Compound & Space group & Method & Predicted band gap Eg [eV] \\
\hline
Zr3SiB5 & P-62m & ML-r²SCAN & 0.0 \\
Zr7Ga2Mo6As10N6 & Pca21 & ML-r²SCAN & 0.0 \\
La4Ga2BiSbTe7 & P2/m & ML-r²SCAN+rVV10 & 0.1 \\
Hf8MnGe2 & P3 & ML-r²SCAN & 0.0 \\
orthorhombic PtBa35O36 & Amm2, no. 38 & ML-r²SCAN+U & 2.0 \\
rhombohedral Ga4CaSr2 & R32, no. 155 & ML-r²SCAN & 0.0 \\
Ti15WO32 & P-4m2 & ML-r²SCAN & 0.0 \\
cubic SiRh2B & Fm-3m, no. 225 & ML-r²SCAN & 0.0 \\